Surrogate-model predictions for materials that may not exist (not first-principles results):

We ran ML-r2SCAN with HSE06 band edges on YH2 on InAlAs2(001) (remark: this method failed a lab check) and found that its n-SBH is 0.21 eV. We ran ML-r2SCAN with HSE06 band edges on LaRh2 on c-BN(110) (remark: this method failed a lab check) and found that its n-SBH is 2.22 eV. We ran ML-r2SCAN with HSE06 band edges on CrB on CdTe(001) (remark: this method failed a lab check) and found that its n-SBH is 0.38 eV. When YZn12 on AlGaN2(0001) is calculated with ML-r2SCAN with HSE06 band edges (remark: this method failed a lab check), the n-SBH is 1.86 eV.